orthorhombic AlMgLaSe4 (space group Imma); ML-DFT (r2SCAN); density 4.55 g/cm³
Sn4AgAu (space group P3m1); ML-DFT (r2SCAN); density 8.56 g/cm³